These calculated values have been blurred a little, so none is exact

approximate HSE06 gives an aluminum-for-tin substitution next to a missing oxygen atom in rutile tin(IV) oxide a pairing energy (positive if bound) for EF = Ev + Eg/2 of 1.3 eV.
approximate HSE06 predicts that a silicon-on-carbon antisite next to a silicon-on-carbon antisite in 4H-carborundum has a pairing energy (positive if bound) for n-type limit, EF = Ec of -0.19 eV.
approximate HSE06 predicts that a carbon-for-oxygen substitution next to a tantalum-for-hafnium substitution in ferroelectric orthorhombic hafnium(IV) oxide (remark: some electrons of C_O–Ta_Hf(-5) may be the host's own; C_O–Ta_Hf(-5) may not be converged; some electrons of Ta_Hf(-3) may be the host's own) has a pairing energy (positive if bound) for (C_O-Ta_Hf)⁻⁵ from C_O⁻² + Ta_Hf⁻³ of -0.05 eV.
approximate HSE06 gives Se on S's site next to Ti on Mo's site in 2H-MoS2 (P63/mmc) a pairing energy (positive if bound) for (Se_S-Ti_Mo)⁻² from Se_S⁰ + Ti_Mo⁻² of -0.01 eV.
approximate HSE06 gives a magnesium-for-indium substitution next to a missing oxygen atom in bixbyite diindium trioxide a pairing energy (positive if bound) for n-type limit, EF = Ec of 0.54 eV.
approximate HSE06 predicts that a carbon-for-aluminum substitution next to a carbon-for-oxygen substitution in alpha-aluminum(III) oxide (remark: a level of C_Al–C_O may be missing) has a pairing energy (positive if bound) for (C_Al-C_O)⁻¹ from C_Al⁰ + C_O⁻¹ of 5.84 eV.
approximate HSE06 predicts that a boron-for-germanium substitution next to an interstitial hydrogen atom in zinc-blende Si0.5Ge0.5 (modeled as an ordered alloy) has a pairing energy (positive if bound) for (B_Ge-H_i)⁰ from B_Ge⁻¹ + H_i⁺¹ of 0.86 eV.
approximate HSE06 gives an aluminum-for-gallium substitution next to an interstitial hydrogen atom in wurtzite gallium mononitride a pairing energy (positive if bound) for p-type limit, EF = Ev of -0.27 eV.
approximate HSE06 gives a beryllium-for-gallium substitution next to a germanium-for-gallium substitution in beta-gallium sesquioxide (C2/m, #12) a pairing energy (positive if bound) for (Be_Ga-Ge_Ga)⁰ from Be_Ga⁻¹ + Ge_Ga⁺¹ of 0.45 eV.
approximate HSE06 predicts that a lanthanum-for-zirconium substitution next to an interstitial hydrogen atom in monoclinic zirconium(IV) oxide (P21/c, #14) (remark: the host may rearrange around La_Zr–H_i(+2); the host may rearrange around La_Zr(+2)) has a pairing energy (positive if bound) for Fermi level at the host's own trapped hole's level of 0.06 eV.
approximate HSE06 predicts that a fluorine-for-oxygen substitution next to a missing silicon atom in alpha-quartz silicon(IV) oxide has a pairing energy (positive if bound) for (F_O-v_Si)⁰ from F_O⁺¹ + v_Si⁻¹ of 4.92 eV.
approximate HSE06 gives a magnesium-for-boron substitution next to a magnesium-for-boron substitution in h-boron nitride (P63/mmc, #194) (remark: Mg_B–Mg_B can rearrange into a lower defect) a pairing energy (positive if bound) for n-type limit, EF = Ec of 0.98 eV.
approximate HSE06 gives nitrogen at a substitutional site next to an interstitial oxygen atom in diamond-cubic germanium a pairing energy (positive if bound) for (N_Ge-O_i)⁰ from N_Ge⁰ + O_i⁰ of 0.77 eV.
approximate HSE06 gives a fluorine-for-oxygen substitution next to a missing titanium atom in anatase titanium(IV) oxide (I41/amd, #141) (remark: the host may rearrange around F_O–v_Ti(+2); the host may rearrange around v_Ti(0)) a pairing energy (positive if bound) for (F_O-v_Ti)⁺² from F_O⁺¹ + v_Ti⁰ + h⁺ of 0.94 eV.
approximate HSE06 predicts that a silver-for-zinc substitution next to a sodium-for-zinc substitution in B4 zinc monoxide (remark: a level of Na_Zn may be missing) has a pairing energy (positive if bound) for (Ag_Zn-Na_Zn)⁻¹ from Ag_Zn⁰ + Na_Zn⁻¹ of 0.23 eV.
approximate HSE06 predicts that oxygen at a substitutional site next to tin at a substitutional site in diamond (carbon) has a pairing energy (positive if bound) for neutral defects of 3.31 eV.
approximate HSE06 predicts that a tellurium-for-antimony substitution next to a missing antimony atom in cubic gallium(III) antimonide (remark: Te_Sb–v_Sb(0) can rearrange into a lower defect; the host may rearrange around Te_Sb–v_Sb(0); Te_Sb–v_Sb can rearrange into a lower defect; v_Sb(-1) can rearrange into a lower defect; v_Sb can rearrange into a lower defect) has a pairing energy (positive if bound) for (Te_Sb-v_Sb)⁰ from Te_Sb⁺¹ + v_Sb⁻¹ of 0.94 eV.
approximate HSE06 gives C on As's site next to a vacancy of As in zinc-blende GaAs (F-43m) (remark: v_As can rearrange into a lower defect) a pairing energy (positive if bound) for (C_As-v_As)⁻² from C_As⁻¹ + v_As⁻¹ of -0.43 eV.
approximate HSE06 gives a silicon-for-indium substitution next to an interstitial hydrogen atom in CuAu-type In0.5Ga0.5As (modeled as an ordered alloy) a pairing energy (positive if bound) for (Si_In-H_i)⁺² from Si_In⁺¹ + H_i⁺¹ of -0.26 eV.
approximate HSE06 gives a missing hafnium atom next to an interstitial hydrogen atom in monoclinic ordered Hf0.5Zr0.5O2 (Pc, #7) (modeled as an ordered alloy) (remark: the host may rearrange around v_Hf–H_i(0); the host may rearrange around v_Hf(-1); v_Hf can rearrange into a lower defect) a pairing energy (positive if bound) for (v_Hf-H_i)⁰ from v_Hf⁻¹ + H_i⁺¹ of 1.79 eV.
approximate HSE06 predicts that Ge on Si's site next to N on Si's site in diamond cubic Si (Fd-3m) has a pairing energy (positive if bound) for EF = Ev + Eg/2 of 0.36 eV.
approximate HSE06 gives a scandium-for-aluminum substitution next to a scandium-for-aluminum substitution in wurtzite aluminium nitride a pairing energy (positive if bound) for n-type limit, EF = Ec of 0.46 eV.
approximate HSE06 gives a missing oxygen atom next to an interstitial hydrogen atom in rhombohedral perovskite lanthanum aluminium oxide (remark: the atom fills the vacancy) a pairing energy (positive if bound) for neutral defects of 4.03 eV.
approximate HSE06 predicts that a carbon-for-sulfur substitution next to a missing tungsten atom in 2H-tungsten(IV) sulfide (remark: v_W(-3) may not be converged) has a pairing energy (positive if bound) for n-type limit, EF = Ec of 0.06 eV.
approximate HSE06 predicts that an aluminum-for-silicon substitution next to a magnesium-for-silicon substitution in β-trisilicon tetranitride (P63/m, #176) has a pairing energy (positive if bound) for (Al_Si-Mg_Si)⁻³ from Al_Si⁻¹ + Mg_Si⁻² of -1.32 eV.
approximate HSE06 predicts that a silicon-for-yttrium substitution next to a missing oxygen atom in cubic yttrium sesquioxide has a pairing energy (positive if bound) for (Si_Y-v_O)⁻¹ from Si_Y⁻¹ + v_O⁰ of 0.54 eV.
approximate HSE06 predicts that an oxygen divacancy in monoclinic indium gallium zinc oxide (InGaZnO4) (P2/m, #10) (modeled as an ordered alloy) (remark: v_O–v_O(+4) may not be converged) has a pairing energy (positive if bound) for (v_O-v_O)⁺⁴ from v_O⁺² + v_O⁺² of -0.41 eV.
approximate HSE06 predicts that N on O's site next to N on O's site in α-quartz GeO2 (P3121) has a pairing energy (positive if bound) for n-type limit, EF = Ec of -0.24 eV.
approximate HSE06 gives an aluminum-for-silicon substitution next to an aluminum-for-silicon substitution in hafnon (hafnium(IV) silicate) (remark: the host may rearrange around Al_Si–Al_Si(+2)) a pairing energy (positive if bound) for p-type limit, EF = Ev of 0.54 eV.
approximate HSE06 predicts that a sodium-for-calcium substitution next to a missing calcium atom in cubic calcium difluoride (remark: Na_Ca–v_Ca(-3) may not be converged) has a pairing energy (positive if bound) for EF = Ev + Eg/2 of -1.03 eV.
approximate HSE06 predicts that interstitial H next to interstitial H in Cu2O (Pn-3m) has a pairing energy (positive if bound) for (H_i-H_i)⁰ from H_i⁰ + H_i⁰ of 1.32 eV.
approximate HSE06 predicts that a germanium-for-lanthanum substitution next to an interstitial hydrogen atom in A-lanthanum sesquioxide (remark: the host may rearrange around Ge_La–H_i(0)) has a pairing energy (positive if bound) for neutral defects of 3.14 eV.